ML-r2SCAN meta-GGA gives ScSi23 [Pm-3n] a rms Fermi velocity of 3.33 ×10⁵ m/s.
ML-r2SCAN meta-GGA gives monoclinic Y2NbF8 [P2_1/c] a universal anisotropy index of 1.17.
ML-r2SCAN+rVV10 predicts that a film of rutile RuO2 (100) on tetragonal YB4 (100) has a contact potential of 2.09 eV.
ML-r2SCAN+rVV10 gives trigonal BaInP [P3m1] a hole density of states mass of 1.04 m_e.